## monolayer antimony telluride on a titanium(0001) electrode
ML-r2SCAN+rVV10 with HSE06 band edges results
remark: this method failed a lab check
Schottky barrier to the conduction band: -0.16 eV

## amorphous Ti₀.₉₂Sc₀.₀₈O₁.₉₆
ML-r2SCAN with HSE06's shift results
remark: a learned potential made the glass; this method failed a lab check
predicted optical band gap E_g from the Tauc plot: 4.03 eV

## V₄PH₂ (101) surface in Pbam
ML-PBEsol results
surface energy σ: 2.23 J m⁻²

## Ti-Co compound Ti₃Co₄ in R-3, (21-34) surface
ML-r²SCAN results
workfunction: 3.92 eV